A fitted model's guesses for real and hypothetical materials (not first-principles results)

ML-r²SCAN gives rhombohedral Rh2AuSi4 (R-3m) a plasma frequency of 6.14 eV.

ML-r²SCAN predicts that La3Ag4Si (I4/mcm) has a plasma frequency of 2.34 eV.

ML-r²SCAN predicts that tetragonal La4Sc2Rh3 (P-42m) has a plasma frequency of 2.29 eV.

ML-r²SCAN gives tetragonal Sc2MnFe4SnPt2 (P4/mbm) a plasma frequency of 3.08 eV.